Estimates, from a fitted model

# ML-estimated mean atomic volume [Å³ per atom]; ML-estimated bulk modulus K [GPa]; ML-estimated elastic modulus E [GPa]; ML-estimated thermal conductivity k [W/(cm K)]
Cu4 Mg1 O24 Re3 Sr8 12.21 137 141 0.020
Ag1 H6 N3 O4 9.74 16.9 18.5 0.009
B3 Ba4 K1 O9 15.70 59 58 0.016
Mn2 Si2 Sr1 18.82 73 130 0.052
Ca6 Co1 K2 N6 Na1 [#14] 18.98 60 68 0.022
Cl8 H8 K2 Ni5 O6 14.76 28.6 38.0 0.020
SrMgAs2O7 13.19 78 105 0.023
Cd1 In1 Pt2 16.87 161 122 0.9